Estimated by a model fitted to DFT

film of Bi3Se4(0001) on Ti2GaN(0001) / surrogate r²SCAN+rVV10 / work of separation W_sep: 3.52 J m-2
film of NiSi2(110) on CuS(0001) / surrogate r²SCAN+rVV10 / work of separation W_sep: 1.54 J m-2
P6/mmm ZrB2(10-11) on R-3 CaSnO3(0001) / surrogate r²SCAN+rVV10 (remark: this method failed a lab check: work of separation) / work of separation W_sep: 0.76 J m-2
P63/mmc MnBi(10-10) on P63mc MoN(10-10) / surrogate r²SCAN+rVV10 / work of separation W_sep: 1.45 J m-2
film of MoP2(010) on Pd(111) / surrogate r²SCAN+rVV10 / work of separation W_sep: 3.2 J m-2
Fm-3m HgF2(110) on Fm-3m CdO(100) / surrogate r²SCAN+rVV10 / work of separation W_sep: 1.05 J m-2
R-3m Y2C(0001) on P21/c Pd7Se2(100) / surrogate r²SCAN+rVV10 / work of separation W_sep: 3.36 J m-2
film of Li2S(110) on Si(100) / surrogate r²SCAN+rVV10 / work of separation W_sep: 1.26 J m-2